According to ML-DFT-HSE06, a fluorine-on-oxygen substitution (FO) in orthorhombic Al$_{2}$O$_{5}$Ti (space group Cmcm) (remark: further charges may be stable) has a transition level above valence band (+1/0) of 3.78 eV.

At the ML-DFT-HSE06 level, a vanadium-on-bismuth substitution in monoclinic B$_{4}$BaBi$_{2}$O$_{10}$ (space group P2$_{1}$/c) (remark: further charges may be stable) shows a transition level above valence band (+1/0) of 1.83 eV.

At the ML-DD-RSH-CAM level, V on Zn's site in HgZn2S3 (space group Fdd2) (remark: further charges may be stable) shows a transition level above valence band (+1/0) of 1.99 eV.

According to ML-r²SCAN with HSE06 band edges, Fe on Li's site in LiAl3As3RuSe3 (space group Imm2) (remark: further charges may be stable) has a transition level above valence band (+1/0) of 1.03 eV.

According to ML-r²SCAN with HSE06 band edges, selenium on the gallium site (SeGa) in hexagonal As$_{2}$Ca$_{6}$Ga$_{2}$Se$_{5}$ (space group P6$_{3}$/mmc) (remark: further charges may be stable) has a transition level above valence band (+1/0) of 0.14 eV.

At the ML-r²SCAN with HSE06 band edges level, interstitial hydrogen (H$_{\mathrm{i}}$) in orthorhombic BaCu$_{2}$Se$_{2}$ (space group Pnma) (remark: further charges may be stable) shows a transition level above valence band (+1/0) of 0.52 eV.

At the ML-r²SCAN+rVV10 with HSE06 band edges level, tellurium on the zinc site (TeZn) in tetragonal Cd$_{3}$Dy$_{4}$Se$_{4}$Te$_{6}$Zn (space group P$\bar{4}$m2) (remark: further charges may be stable; 4f levels left out) shows a transition level above valence band (+1/0) of 0.28 eV.

At the ML-PBE0 level, nitrogen on the oxygen site (NO) in sinoite (N$_{2}$OSi$_{2}$) (remark: further charges may be stable) shows a transition level above valence band (+1/0) of 0.49 eV.

According to ML-DFT-HSE06, a strontium-on-rubidium substitution (SrRb) in monoclinic Cl$_{4}$NbORb (space group C2) (remark: further charges may be stable) has a transition level above valence band (+1/0) of 3.01 eV.

According to ML-DFT-HSE06, the oxygen vacancy (VO) in monoclinic Li$_{5}$O$_{5}$Ta (space group C2/m) (remark: further charges may be stable) has a transition level above valence band (+1/0) of 4.47 eV.

At the ML-DFT-HSE06 level, a fluorine-on-sulfur substitution (FS) in monoclinic CuInSSe (space group Cc) (remark: further charges may be stable) shows a transition level above valence band (+1/0) of 1.00 eV.

According to ML-r²SCAN with HSE06 band edges, S on F's site in Cs6PbF8 (space group R-3) (remark: further charges may be stable) has a transition level above valence band (+1/0) of 2.17 eV.

At the ML-r²SCAN with HSE06 band edges level, the ruthenium vacancy (VRu) in tetragonal FeGe$_{3}$Ru (space group P$\bar{4}$c2) (remark: further charges may be stable) shows a transition level above valence band (+1/0) of 0.33 eV.

At the ML-DFT-HSE06 level, a germanium-on-arsenic substitution (GeAs) in cubic AsRuTa (space group F$\bar{4}$3m) (remark: further charges may be stable) shows a transition level above valence band (+1/0) of 0.09 eV.

According to ML-r²SCAN with HSE06 band edges, sulfur on the oxygen site (SO) in cubic HfOS (space group P2$_{1}$3) (remark: further charges may be stable) has a transition level above valence band (+1/0) of 0.71 eV.

At the ML-r²SCAN with HSE06 band edges level, S on Zn's site in Zn4Se3S (space group P-43m) (remark: further charges may be stable) shows a transition level above valence band (+1/0) of 0.45 eV.

According to ML-r²SCAN+rVV10 with HSE06 band edges, a vanadium-on-cobalt substitution in hexagonal CoInLa$_{3}$S$_{7}$ (space group P6$_{3}$) (remark: further charges may be stable) has a transition level above valence band (+1/0) of 1.66 eV.

According to ML-DFT-HSE06, the oxygen vacancy (VO) in monoclinic C$_{12}$H$_{17}$OP (space group P2$_{1}$) (remark: further charges may be stable) has a transition level above valence band (+1/0) of 0.96 eV.

According to ML-DD-RSH-CAM, a cobalt-on-copper substitution (CoCu) in monoclinic Cu$_{3}$Ga$_{3}$Se$_{2}$Te$_{4}$ (space group C2) (remark: further charges may be stable) has a transition level above valence band (+1/0) of 1.30 eV.

At the ML-DFT-HSE06 level, a chromium-on-hafnium substitution (CrHf) in orthorhombic Ba$_{3}$F$_{10}$Hf (space group Cmcm) (remark: further charges may be stable) shows a transition level above valence band (+1/0) of 1.68 eV.

At the ML-DFT-HSE06 level, V on Hf's site in BaHf2O5 (space group C2/m) (remark: further charges may be stable) shows a transition level above valence band (+1/0) of 1.78 eV.

According to ML-DFT-HSE06, a native zinc interstitial (Zn$_{\mathrm{i}}$) in tetragonal N$_{2}$ZnZr (space group P4/n) (remark: further charges may be stable) has a transition level above valence band (+1/0) of 2.37 eV.

At the ML-DFT-HSE06 level, interstitial hydrogen (H$_{\mathrm{i}}$) in rhombohedral AsIn$_{2}$P (space group R3m) (remark: further charges may be stable) shows a transition level above valence band (+1/0) of 0.84 eV.

At the ML-r²SCAN+rVV10 with HSE06 band edges level, Y on Ba's site in Ba3P2Se8 (space group P21/c) (remark: further charges may be stable) shows a transition level above valence band (+1/0) of 1.66 eV.